# Predictions of a model fitted to DFT

compound & space group & functional & remark & result \\
\hline
a-ZrO2 covered by Cu3Cd & - & ML-r²SCAN & a learned potential made the glass; this method failed a lab check & metal gate effective work function 3.96 eV \\
Sm2TiO5 & Pnma & ML-r²SCAN & - & CBM effective mass 2.57 m₀ \\
TcTi3O & P4/nmm & ML-r²SCAN & - & estimated band gap 0.00 eV \\
Zr(0001) on ZnO(10−10) (wurtzite structure) & - & ML-r2SCAN+rVV10 with HSE06 band edges & - & φ_Bn -0.25 eV \\